This document contains no calculations or measurements, only machine-learned estimates of what each named method would give. Some random noise has been added.

The ML-HSE06 functional places the stepwise interstitial binding energy for an interstitial Ta atom attached to a vacancy decorated with one C on adjacent substitutional sites in germanium (remark: all defects neutral) at 5.2 eV.
Result for a complex of one vacancy and two In and two Ga on adjoining lattice sites in Si, ML-HSE06 level, total association energy (energy released when the vacancy and all dopants come together, all species neutral): 6.4 eV.
For the neutral-state binding energy of Ni on the Si sublattice with S substituting for Ge as its nearest neighbour in SiGe, ordered as zinc blende (the real alloy is random), ML-HSE06 yields 1.9 eV.
For a monovacancy with one Sb and three B substituted in its first shell in Si, we find the ML-HSE06 total association energy (energy released when the vacancy and all dopants come together, all species neutral) to be about 3.5 eV.
We consider germanium with one Re atom in place of a host Ge atom sitting right next to an extra Zr atom between lattice sites, for which the ML-HSE06 neutral-state binding energy is 2.4 eV.
The ML-HSE06 interstitial binding energy (relative to the existing neutral cluster and a distant neutral interstitial, positive if bound) for the Ru interstitial attached to a monovacancy with one Ga substituted in its first shell in Si (Fd-3m) is 3.3 eV.
With exchange and correlation described by ML-HSE06, the pairwise binding energy for a pair of adjacent defects in SiGe, ordered as zinc blende (the real alloy is random) comprising an extra vanadium atom between lattice sites and substitutional Mn on the Ge site (remark: all defects neutral) is 2.6 eV.
